# Predictions of a model fitted to DFT (not first-principles results)

Compound, Method, Remark, Work of interfacial separation per unit area [J/m2]
Hf-terminated hafnium diboride (0001) (aluminium diboride type)–osmium (0001) interface, ML-r²SCAN+rVV10, this method failed a lab check, 5.93
scandium disilicate (111) (thortveitite type)–titanium aluminide (101) interface, ML-r²SCAN+rVV10, this method failed a lab check, 1.42
Cu(001) on Hf-ended SrHfO3(101) (orthorhombic perovskite structure), ML-r²SCAN+rVV10, this method failed a lab check, 1.38
Sr-terminated strontium zirconate (101) (orthorhombic perovskite type)–Pt3Sn (111) interface, ML-r²SCAN+rVV10, this method failed a lab check, 1.20
magnesium fluoride (110) (rutile type)–aluminum (001) interface, ML-r²SCAN+rVV10, this method failed a lab check, 0.42
Mg(0001) on LaOBr(001) (matlockite structure), ML-r²SCAN+rVV10, this method failed a lab check, 0.19
nickel germanide (210) (MnP type)–Cu3Au (111) interface, ML-r²SCAN+rVV10, this method failed a lab check, 2.42
zirconium disilicide (001) (C49 type)–copper (111) interface, ML-r²SCAN+rVV10, this method failed a lab check, 2.92
TiAl(101) on Mg-ended KMgF3(001) (cubic perovskite structure), ML-r²SCAN+rVV10, this method failed a lab check, 0.58
molybdenum disilicide (001) (molybdenum disilicide type)–strontium (111) interface, ML-r²SCAN+rVV10, this method failed a lab check, 2.18
molybdenum disilicide (101) (molybdenum disilicide type)–zirconium (0001) interface, ML-r²SCAN+rVV10, this method failed a lab check, 4.26
titanium monoboride (210) (FeB type)–palladium (001) interface, ML-r²SCAN+rVV10, this method failed a lab check, 4.76
ditantalum silicide (101) (CuAl2 type)–nickel (001) interface, ML-r²SCAN+rVV10, this method failed a lab check, 4.92
Rh(001) on LaScO3(100) (orthorhombic perovskite structure), ML-r²SCAN+rVV10, this method failed a lab check, 1.89
Ni(001) on HfC(001) (rock salt structure), ML-r²SCAN+rVV10, this method failed a lab check, 3.36
Al3Sc(111) on YVO4(110) (zircon structure), ML-r²SCAN+rVV10, this method failed a lab check, 1.08
Al-terminated Ti2AlN (0001) (211 MAX type)–chromium (110) interface, ML-r²SCAN+rVV10, this method failed a lab check, 3.65
K(110) on TiO2(001) (anatase structure), ML-r²SCAN+rVV10, this method failed a lab check, 1.10
dimolybdenum nitride (001) (anti-anatase type)–ruthenium (0001) interface, ML-r²SCAN+rVV10, this method failed a lab check, 4.22
B-terminated zirconium diboride (0001) (aluminium diboride type)–ruthenium (0001) interface, ML-r²SCAN+rVV10, this method failed a lab check, 5.66
Ag(001) on CoSi(001) (FeSi structure), ML-r²SCAN+rVV10, this method failed a lab check, 2.22
Mo(110) on VB(111) (CrB structure), ML-r²SCAN+rVV10, this method failed a lab check, 5.39
Ag(111) on LiCl(001) (rock salt structure), ML-r²SCAN+rVV10, this method failed a lab check, 0.36
Rh(111) on TaN(001) (rock salt structure), ML-r²SCAN+rVV10, this method failed a lab check, 4.30